Predictions of a model fitted to DFT for materials that may not exist

compound; space group; functional; Debye temperature T_D [K]
trigonal Ge2 Mg1 Na1 Pd2; P3̄m1; ML-r²SCAN; 282
triclinic Ca1 F2 Gd4 O6; P1̄; ML-r²SCAN; 368
S2Pa8O21; C2/m; ML-r²SCAN; 363
rhombohedral K1 Nd2 Te4 Tl1; R3̄m; ML-r2SCAN+rVV10; 176
monoclinic Al2 Mn1 S6 Zr2; P2₁/c; ML-r²SCAN; 401
orthorhombic Ni1 Si4 W1 Y2; Amm2; ML-r²SCAN; 445
rhombohedral B1 Cu15 S12 Se1 Zr2; R3̄m; ML-r²SCAN; 299
cubic Cu3 Fe4 O12 Zn1; Im3̄; ML-r2SCAN+U; 582